Task: estimate the ML-r²SCAN result for a pair of F_Tl and Tl_F antisite defects in Cu$_3$F$_{16}$TiTl$_2$ (P-1, no. 2) (charge: 0).
Answer: swap energy ΔE$_{swap}$ for two nearby atoms 4.1 eV

Q: What does ML-r2SCAN+rVV10 give for a-Y$_{0.47}$Zr$_{0.31}$Hf$_{0.22}$O$_{1.074}$N$_{0.46}$ (remark: a learned potential made the glass)?
A: The density (d) is 6.2 g/cc.

Task: estimate the ML-r2SCAN+U result for the (10-2) surface of Bi3MnO7 (P21).
Answer: valence band maximum below the vacuum level 5.3 eV

Q: What does ML-r²SCAN give for Ta2TiCo4Cu2Pt5 (C2/m)?
A: The plasma energy is 2.9 eV.

Task: estimate the ML-r2SCAN+rVV10 with HSE06 band edges result for TiN(001) on HfO2(101) (tetragonal zirconia structure).
Answer: n-type SBH 1.6 eV

Q: What does ML-HSE06 + SOC give for the AlP$_{0.5625}$As$_{0.4375}$–GaAs heterointerface (substrate: GaP(110)) (remark: this method failed a lab check)?
A: The conduction band step from AlAs$_{0.4375}$P$_{0.5625}$ to GaAs is 0.4 eV.

Q: What does ML-r2SCAN+U give for BiFe$_2$O$_5$Ra (Pmma, no. 51)?
A: The hole effective mass is 10 m₀.

Task: estimate the ML-r²SCAN result for Al$_7$Pt$_{40}$Tl (P-3m1, no. 164).
Answer: plasma energy 3.6 eV

Task: estimate the ML-r2SCAN+rVV10 result for Pm-3m BaSnO$_3$(100) covered by I-4m2 KGa$_3$(112) (remark: this method failed a lab check).
Answer: work of separation W$_{sep}$ 1.6 J/m^2

Task: estimate the ML-r²SCAN result for N$_4$OSiThY$_2$ (I4/mcm, no. 140).
Answer: E$_{form}$ -2.2 eV/atom

Q: What does ML-r2SCAN+rVV10 give for AgRb$_2$S$_4$Ta(011) (Fddd, no. 70)?
A: The surface energy σ is 0.2 J/m^2.

Q: What does ML-r2SCAN with hybrid band edges give for amorphous Be0.7Hf0.3O1.3 on Si (remark: a learned potential made the glass; this method failed a lab check)?
A: The conduction band step from Si to Be$_{0.7}$Hf$_{0.3}$O$_{1.3}$ is 2.1 eV.

Task: estimate the ML-r²SCAN result for the (20-21) surface of CeCd3P3 (P63/mmc).
Answer: valence band maximum below the vacuum level 4.1 eV

Q: What does ML-r²SCAN give for Ag$_3$Mg$_4$Nb (P4/mmm, no. 123)?
A: The shear modulus of elasticity is 33 GPa.

Q: What does ML-r2SCAN+rVV10 give for amorphous 51SiO$_2$-26GeO$_2$-23SrO (mol%) (remark: a learned potential made the glass)?
A: The elastic modulus is 61 GPa.

Task: estimate the ML-r2SCAN+rVV10 with HSE06 band edges result for Pt(110)/1L MoSe$_2$ (remark: this method failed a lab check).
Answer: n-type SBH 0.9 eV

Task: estimate the ML-r²SCAN result for a pair of Co_Si and Si_Co antisite defects in AsCo$_{16}$Si$_{15}$ (R3, no. 146) (charge: 0).
Answer: swap energy ΔE$_{swap}$ for two nearby atoms 2.3 eV

Task: estimate the ML-r2SCAN with HSE06 band edges result for Na on 6H-SiC(0001) (remark: this method failed a lab check).
Answer: n-type SBH 1.0 eV

Task: estimate the ML-r²SCAN result for ORaSeZn (Cmcm, no. 63).
Answer: total (electronic + ionic) dielectric constant 17

Task: estimate the ML-r²SCAN result for AuHg$_4$La (P-6, no. 174).
Answer: E$_{form}$ -0.4 eV/atom

Q: What does ML-r2SCAN+rVV10 give for Hg$_2$SiTe$_4$ (I-4, no. 82) (300 K)?
A: The k$_L$ (no isotope scattering) is 1.1 W m-1 K-1.

Q: What does ML-r²SCAN give for AmCuO$_2$(01-12) (R-3m, no. 166)?
A: The valence band maximum below the vacuum level is 3.6 eV.

Task: estimate the ML-r2SCAN+rVV10 result for MgSe$_3$Zn$_2$ (Cmc2$_1$, no. 36) (temperature: 300).
Answer: κ$_L$ (avg., isotopically pure, 300 K, r2SCAN-BTE) 12 W m-1 K-1

Task: estimate the ML-r2SCAN+rVV10 result for Mg(0001)/1L SnSe$_2$.
Answer: ideal work of separation (unrelaxed) 6.5 J/m^2